formula	symmetry	system	functional	result
Ti	P63/mmc, No. 194	dilute-limit Al incorporation	ML-DFT-r2SCAN	solution energy E_sol (elemental solute reference) -1.01 eV
amorphous Sc45S19Sr19Ta17 oxide	-	-	an ML model of a learned potential	mass density 4.62 g/cm3